Machine-learning estimates, not calculations

* MgGeP2(100)/ScAl3N4(010) [wurtzite (11-20)]: estimated r2SCAN+rVV10 interface separation energy 1.56 J m⁻²